Pm-3m NbO(100) on P-42m AgIn5Se8(001) / ML-r2SCAN+rVV10 (remark: this method failed a lab check) / work of separation per unit area: 2.4 J m⁻²
Na21Al6Sn3Sb4As15 in P1 / ML-r2SCAN+rVV10 / m$_h$*: 1.4 mₑ
Sn$_4$Ca in Imma, #74, neutral vacancy on the Ca sublattice, calcium chemical potential at its upper limit / ML-DFT-LDA / E$_{form}$: 2.4 eV
Lu$_2$AgLiSe$_4$ in I$\bar{4}$, #82, (110) facet / ML-r2SCAN meta-GGA / surface energy γ: 0.5 J m⁻²
tetragonal Y$_2$Ge$_2$O$_7$ (001)/cubic InP (111)B / ML-r2SCAN+rVV10 with HSE06 band edges / valence band offset E$_v$(Y$_2$Ge$_2$O$_7$) − E$_v$(InP): -3.3 eV
InCdYTe$_4$ in P$\bar{3}$m1, #164, T/K = 300 / ML-r2SCAN meta-GGA / isotopically pure lattice thermal conductivity: 2.3 W m-1 K-1
SbCd$_2$GaTe$_4$ in I$\bar{4}$2m, #121, (102) facet / ML-r2SCAN meta-GGA / surface energy γ: 0.2 J m⁻²
BaCd$_2$P$_2$O$_8$ in R$\bar{3}$, #148 / ML-r2SCAN+U / electron band mass: 0.5 mₑ
C$_{20}$H$_{19}$N in P$\bar{1}$, #2 / ML-r2SCAN+rVV10 / estimated bandgap energy: 2.9 eV
InP/InP0.4375Sb0.5625 on InP(001) / ML-HSE06 + spin-orbit coupling (remark: this method failed a lab check) / conduction band offset E$_c$(InP$_{0.4375}$Sb$_{0.5625}$) − E$_c$(InP): 0.1 eV
monoclinic MgWO$_4$ (110)/orthorhombic InVO$_4$ (011) / ML-r2SCAN+rVV10 with HSE06 band edges / valence band offset E$_v$(MgWO$_4$) − E$_v$(InVO$_4$): -0.1 eV
CrMnY$_2$O$_6$ in P1, #1, T/K = 300 / ML-r2SCAN+U / isotopically pure lattice thermal conductivity: 7 W m-1 K-1
amorphous Ga–Sr–O–N (30.2 at.% Ga, 14.2 at.% Sr, 47.8 at.% O and 7.8 at.% N) / ML-r2SCAN+rVV10 (remark: a learned potential made the glass) / tensile modulus: 82 GPa
Ga$_{15}$PN$_{16}$ in R3m, #160 / ML-HSE06+D3 / estimated bandgap energy: 1.9 eV
β-Al1.5In0.5O3/β-Al0.5In0.5GaO3 on β-Lu0.5In1.5O3(−201) / an ML model of a dielectric-dependent hybrid + spin-orbit coupling (remark: this method failed a lab check) / valence band offset E$_v$(β-Al$_{1.5}$In$_{0.5}$O$_3$) − E$_v$(β-Al$_{0.5}$In$_{0.5}$GaO$_3$): -0.4 eV
Rb2CuVS4 in Fddd, (111) surface / ML-r2SCAN+rVV10 / surface energy γ: 0.3 J m⁻²
chromium antimony triselenide (CrSbSe$_3$) in R3m, #160, Sb antisite on the Se site / ML-DD-RSH-CAM (remark: further charges may be stable) / (0/-) defect level above the top of the valence band: 0.0 eV
Mo$_{10}$NbLuN$_{10}$ in I4, #79, (110) facet / ML-r2SCAN meta-GGA / work function φ: 3.7 eV
Cu$_3$Ni$_2$ in P4$_2$/mmc, #131, (101) facet / ML-r2SCAN meta-GGA / ΔE_H* (r2SCAN): -0.6 eV
amorphous Sr74Si20La6 oxynitride with 37% N / ML-r2SCAN meta-GGA (remark: a learned potential made the glass) / E$_{form}$: -2.2 eV atom⁻¹
interface between crystalline OsC and a-HfO$_2$, interfacial oxygen 7 nm⁻² / ML-r2SCAN meta-GGA (remark: a learned potential made the glass; this method failed a lab check) / EWF: 4.8 eV
pyrite-type PtAs$_2$ (100)/cubic PbTiO$_3$ (100) / ML-r2SCAN+rVV10 with HSE06 band edges / valence band offset E$_v$(PtAs$_2$) − E$_v$(PbTiO$_3$): 1.7 eV
Ba$_4$Sb$_2$Se in I$\bar{4}$2d, #122 / ML-r2SCAN+rVV10 / shear modulus G: 19 GPa
ZrLu$_5$Sb$_2$SO$_{13}$ in C2/m, #12 / ML-r2SCAN meta-GGA / m$_h$*: 5 mₑ
In$_{0.8125}$Al$_{0.1875}$As$_{0.75}$P$_{0.25}$/Zn$_{0.3125}$Mg$_{0.6875}$Se heterojunction, strained to InP (001) / ML-HSE06 + spin-orbit coupling (remark: this method failed a lab check) / conduction band offset E$_c$(Zn$_{0.3125}$Mg$_{0.6875}$Se) − E$_c$(In$_{0.8125}$Al$_{0.1875}$As$_{0.75}$P$_{0.25}$): 0.7 eV
Ga$_6$NIO$_{14}$F$_2$ in C2/m, #12 / ML-G0W0 with spin-orbit coupling / estimated bandgap energy: 4.2 eV
Ta$_6$GdCa$_4$Te$_7$ in R3m, #160 / ML-r2SCAN+rVV10, quasi-harmonic to first order / α$_V$/3 at room temperature (r2SCAN): 10 ×10⁻⁶ K⁻¹
CdTe/Zn$_{0.375}$Cd$_{0.625}$Te heterojunction, strained to ZnTe (001) / ML-HSE06 + spin-orbit coupling (remark: this method failed a lab check) / conduction band offset E$_c$(Zn$_{0.375}$Cd$_{0.625}$Te) − E$_c$(CdTe): 0.2 eV
Ni$_2$Fe$_4$Al$_2$C in P4/mmm, #123 / ML-r2SCAN meta-GGA / plasma frequency ω$_p$: 2.2 eV
Cr$_2$ZrSb$_2$Te$_2$O$_9$ in P4$_1$2$_1$2, #92 / ML-r2SCAN and r2SCAN+rVV10 / ε$_{inf}$: 6.4
Lu$_3$CoNi$_6$Ge$_8$Pt$_6$ in P$\bar{4}$m2, #115 / ML-r2SCAN meta-GGA / bulk resistivity at room temperature: 41 micro-ohm cm
CoLa$_5$Ge$_2$ in Pnma, #62 / ML-r2SCAN, quasi-harmonic to first order / α$_V$/3 at room temperature (r2SCAN): 11 ×10⁻⁶ K⁻¹